Machine-learning estimates, not calculations

At the surrogate r²SCAN+rVV10 level, I4/mcm Mo5Ge3(101) on P42/mnm MoO2(100) shows a work of separation of 2.36 J/m². According to surrogate r²SCAN+rVV10, Pm-3m Pd3Sn(111) on Pm-3m Ti3AlC(111) has a work of separation of 4.21 J/m². According to surrogate r²SCAN+rVV10, MnPt(110) with a La₂BiO₂(103) overlayer has a work of separation of 1.86 J/m². According to surrogate r²SCAN+rVV10, Pm-3n V3Si(110) on Im-3m Mo(100) has a work of separation of 6.17 J/m². At the surrogate r²SCAN+rVV10 level, Tl(0001) in contact with LiF(110) (remark: this method failed a lab check: a work of adhesion's change between two substrates) shows a work of separation of 0.35 J/m². According to surrogate r²SCAN+rVV10, Cmmm Ta5B6(010) on P42/mnm GeO2(100) (remark: this method failed a lab check: work of separation) has a work of separation of 1.99 J/m². At the surrogate r²SCAN+rVV10 level, Au(001) in contact with W₂C(111) (remark: this method has passed no lab check, and failed one on pairs that react) shows a work of separation of 3.03 J/m². At the surrogate r²SCAN+rVV10 level, CuInS₂(110) with an YNiSb(110) overlayer shows a work of separation of 1.47 J/m². At the surrogate r²SCAN+rVV10 level, I-43d Y2C3(110) on I-42d AgInS2(110) (remark: this method failed a lab check: work of separation) shows a work of separation of 2.04 J/m². At the surrogate r²SCAN+rVV10 level, Cr₃C₂(001) with a HfSi(001) overlayer shows a work of separation of 3.77 J/m². According to surrogate r²SCAN+rVV10, P4mm BaTiO3(100) on P4/nmm LaOF(100) has a work of separation of 2.04 J/m². At the surrogate r²SCAN+rVV10 level, Pt3Sn(111) on BaO-ended BaZrO3(001) (cubic perovskite structure) (remark: this method failed a lab check: a work of adhesion's change between two substrates) shows a work of separation of 0.88 J/m². According to surrogate r²SCAN+rVV10, P213 CoSi(100) on Pm-3m YZn(100) has a work of separation of 3.36 J/m². According to surrogate r²SCAN+rVV10, RuAl(111) with a PdTe(101̄0) overlayer has a work of separation of 3.04 J/m². According to surrogate r²SCAN+rVV10, P63/mmc Cd(10-11) on P4/mmm CuAu(101) has a work of separation of 2.13 J/m². At the surrogate r²SCAN+rVV10 level, SrZn₂As₂(101̄1) with a SrPd₅(101̄0) overlayer (remark: this method failed a lab check: work of separation) shows a work of separation of 2.2 J/m². According to surrogate r²SCAN+rVV10, Sr₂In₂O₅(100) with an ErSb(100) overlayer (remark: this method failed a lab check: work of separation) has a work of separation of 2.42 J/m². According to surrogate r²SCAN+rVV10, Ta(100) with a SrHg(111) overlayer has a work of separation of 2.13 J/m². According to surrogate r²SCAN+rVV10, FeSn(0001) with a NiTe₂(0001) overlayer has a work of separation of 1.54 J/m². According to surrogate r²SCAN+rVV10, AlSb(111)B with a BaAgP(0001) overlayer has a work of separation of 1.38 J/m². At the surrogate r²SCAN+rVV10 level, Te(101̄0) with a Sb(011̄5) overlayer (remark: this method failed a lab check: work of separation) shows a work of separation of 0.26 J/m². According to surrogate r²SCAN+rVV10, MoP₂(111) with a Ti₂GaN(0001) overlayer has a work of separation of 4.44 J/m². At the surrogate r²SCAN+rVV10 level, I41md NbP(103) on R-3m RbDyO2(10-14) (remark: this method failed a lab check: work of separation) shows a work of separation of 1.01 J/m². According to surrogate r²SCAN+rVV10, BiCuS₂(001) with a Cu₂MgSiS₄(010) overlayer has a work of separation of 0.79 J/m².